Surrogate-model predictions

Fe at an interstitial site complexed with a Sr substitutional on Ti in rutile titania (P42/mnm, no. 136) was studied in ML-estimated HSE06, where its binding energy (positive if they attract) (Sr_Ti(-2) + Fe_i(+1) → Sr_Ti–Fe_i(-1)) equals 0.26 eV.
Within surrogate HSE06, a Zn substitutional on C complexed with a C antisite on the Si site in 4H-silicon carbide (P63mc, no. 186) is found to have a binding energy (positive if they attract) (C_Si(0) + Zn_C(+2) → C_Si–Zn_C(+2)) of 2.22 eV.
Within ML-estimated r2SCAN, migration of the Pd interstitial in cuprite copper(I) oxide (q = +1) is found to have a migration barrier of 0.57 eV.
Mo on In's site next to interstitial Li in bixbyite In2O3 (Ia-3) was studied in surrogate HSE06, where its binding energy (positive if they attract) (between neutral defects) equals -0.32 eV.
Within surrogate HSE06, a Ca substitutional on Zr complexed with a Ba substitutional on Zr in ordered Hf0.5Zr0.5O2 (Pc, no. 7) (ordered alloy) is found to have a binding energy (positive if they attract) (Ba_Zr(0) + Ca_Zr(-2) → Ba_Zr–Ca_Zr(-2)) of 0.5 eV.
N at an interstitial site complexed with a Si substitutional on Sn in rutile stannic oxide was studied in ML-HSE06, where its binding energy (positive if they attract) (Si_Sn(0) + N_i(+2) → Si_Sn–N_i(+2)) equals 1.24 eV.
Within estimated HSE06, a Ca substitutional on Zn complexed with an Al substitutional on Ga in InGaZnO4 (IGZO) (P2/m, no. 10) (ordered alloy) is found to have a binding energy (positive if they attract) (Al_Ga(0) + Ca_Zn(+1) → Al_Ga–Ca_Zn(+1)) of 0.02 eV.
Within ML-estimated HSE06, Fe at an interstitial site complexed with a Si substitutional on Hf in monoclinic hafnia (remark: shallow levels aren't counted) is found to have a transition level below conduction band (0/-1) of 0.92 eV.
Within ML-HSE06, In on Cd's site next to interstitial vanadium (V, which isn't a vacancy) in zinc-blende CdTe (F-43m) is found to have a binding energy (positive if they attract) (Fermi level at mid-gap) of -0.19 eV.
A W substitutional on Zr complexed with an In substitutional on Zr in monoclinic zirconium dioxide was studied in ML-HSE06 (remark: shallow levels aren't counted), where its transition level above valence band (0/-1) equals 3.74 eV.
A La substitutional on Ti complexed with a Ba substitutional on Ti in antiferrodistortive STO was studied in ML-estimated HSE06 (remark: shallow levels aren't counted), where its transition level above valence band (+1/-1) equals 0.65 eV.
Mn at an interstitial site complexed with F at an interstitial site in germanium-I was studied in ML-estimated HSE06 (remark: shallow levels aren't counted), where its transition level above valence band (+1/0) equals 0.45 eV.
Within ML-predicted HSE06, a gallium divacancy in monoclinic gallium(III) oxide is found to have a binding energy (positive if they attract) (Fermi level at mid-gap) of 0.56 eV.
An O self-interstitial complexed with a Mo substitutional on Zn in wurtzite zinc(II) oxide was studied in surrogate HSE06 (remark: shallow levels aren't counted), where its transition level above valence band (+1/0) equals 2.25 eV.
Within ML-predicted r2SCAN, vacancy-assisted diffusion of substitutional Mg on Si sites in C54 titanium disilicide is found to have a migration barrier of 1.14 eV.
A Zn substitutional on Sc complexed with a Cl substitutional on O in cubic scandia was studied in ML-HSE06, where its binding energy (positive if they attract) (between neutral defects) equals 5.63 eV.
Migration of the Ge interstitial in zinc-blende ZnTe (q = +2) was studied in surrogate HSE06, where its migration barrier equals 0.78 eV.
Sc on In's site next to a vacancy of In in zinc-blende InP (F-43m) was studied in surrogate HSE06 (remark: shallow levels aren't counted), where its transition level above valence band (-2/-3) equals 1.02 eV.
Within ML-estimated HSE06, a Ta substitutional on Al complexed with a N substitutional on O in rhombohedral LAO (remark: shallow levels aren't counted) is found to have a transition level below conduction band (+6/+5) of 5.13 eV.
Within ML-estimated HSE06, Li on Si's site next to N on O's site in alpha-quartz SiO2 (P3221) is found to have a binding energy (positive if they attract) (Li_Si(0) + N_O(0) → Li_Si–N_O(0)) of 3.64 eV.
Within ML-estimated HSE06, K at an interstitial site complexed with a S-site vacancy in 2H-molybdenum disulphide is found to have a binding energy (positive if they attract) (Fermi level at the conduction band's bottom) of 1.25 eV.
Mn at an interstitial site complexed with a substitutional Pt impurity in diamond cubic silicon (Fd-3m, no. 227) was studied in ML-estimated HSE06 (remark: shallow levels aren't counted), where its transition level above valence band (+1/0) equals 0.67 eV.
Within ML-estimated HSE06, interstitial H next to interstitial vanadium (V, which isn't a vacancy) in hexagonal La2O3 (P-3m1) is found to have a binding energy (positive if they attract) (H_i(-1) + vanadium_i(+2) → H_i–vanadium_i(+1)) of 0.85 eV.
Within ML-estimated HSE06, a Sc substitutional on Al complexed with a Ni substitutional on Al in wurtzite aluminum nitride (P63mc, no. 186) is found to have a binding energy (positive if they attract) (Ni_Al(-2) + Sc_Al(0) → Ni_Al–Sc_Al(-2)) of 0.17 eV.